compound; theory; barrier height for holes going from BAs to TeO3 [eV]
rhombohedral TeO3(01-12) covered by cubic BAs(100); ML-r2SCAN+rVV10 with HSE06 band edges; 2.75